{"compound": "amorphous Si53Mg29Ta18 oxynitride with 35% N", "method": "ML-r2SCAN", "remark": "a learned potential made the glass", "energy of formation per atom [eV atom⁻¹]": -2.21}
{"compound": "amorphous Si0.6Sr0.34Ti0.06O1.048N0.408", "method": "ML-r2SCAN", "remark": "a learned potential made the glass", "energy of formation per atom [eV atom⁻¹]": -2.54}
{"compound": "amorphous As5Sb8S87", "method": "ML-r²SCAN+D3", "remark": "a learned potential made the glass", "energy of formation per atom [eV atom⁻¹]": 0.02}
{"compound": "amorphous Si0.79Mg0.1Ti0.06Sc0.05O1.295N0.387", "method": "ML-r2SCAN", "remark": "a learned potential made the glass", "energy of formation per atom [eV atom⁻¹]": -2.47}